Crystal, Symmetry, System, Functional, Remark, Result
YV4Al8, I4/mmm, -, "ML-r2SCAN, from the Fermi surface", -, mean plasma frequency 2.10 eV
Ca2Al2SiO7, P212121, -, ML-HSE06, -, estimated band gap 6.26 eV
hexagonal magnesium boronitride, -, -, ML-r2SCAN, -, bulk modulus 106 GPa
Y6Ti21C26, Fm-3m, (210) surface, ML-r2SCAN, -, work function 3.51 eV
largely disordered Sc3Y on amorphous ZrO2, -, -, ML-r2SCAN, a learned potential made the glass; this method failed a lab check, effective work function 3.49 eV
PaRuBr2Cl5, P2/m, -, ML-r2SCAN+rVV10, -, mean electron mass 18.9 m_e
tetragonal TiFe2Ge16, "I4mm, No. 107", "(Ge_Ti + Ti_Ge) defect complex, charge: 0", ML-r2SCAN, -, energy to exchange two nearby atoms 1.78 eV
Rh in Al at 400 K, -, -, ML-r2SCAN, -, free energy of segregation to grain boundaries -0.52 eV
polar Dion–Jacobson phase Nb2NdCsO7, -, Cs-on-Nb antisite, ML-HSE06, further charges may be stable; 4f levels left out, transition level above valence band (+1/0) 1.20 eV
rhombohedral Pr2AlTe9Pt7Pb3, "R3m, No. 160", -, ML-r2SCAN+rVV10, -, bulk modulus 77 GPa
Sr2CdBiAs, C2/c, -, ML-r2SCAN+rVV10, -, hole mass 0.298 m_e
tetragonal Cr2MgF8, "I-42m, No. 121", at 300 K, ML-r2SCAN+U, -, isotopically pure lattice thermal conductivity 4.8 W/(m K)